# Surrogate-model predictions for real and hypothetical materials (not simulated directly)

Ba2LaBiO6 in C2/m, Zr on La's site, in the growth that favours it most by ML-r²SCAN with HSE06 band edges (remark: further charges may be stable) => formation energy E_f of the defect with charge +2 for a Fermi level at the top of the valence band -1.64 eV
Er2HfS5 in Pnma, Pt on Er's site, in the growth that favours it most by ML-r²SCAN with HSE06 band edges (remark: further charges may be stable) => formation energy E_f of the defect with charge +2 for a Fermi level at the top of the valence band 1.22 eV
Al2CaO4 in P42212, #94, Al monovacancy (V(Al)), in the growth that favours it most by ML-r²SCAN with HSE06 band edges (remark: further charges may be stable) => formation energy E_f of the defect with charge +2 for a Fermi level at the top of the valence band 3.72 eV
ordered AgLuSe1.5S0.5 in C2, #5, S monovacancy (V(S)), in the growth that favours it most by ML-r²SCAN+rVV10 with HSE06 band edges (remark: further charges may be stable) => formation energy E_f of the defect with charge +2 for a Fermi level at the top of the valence band 1.29 eV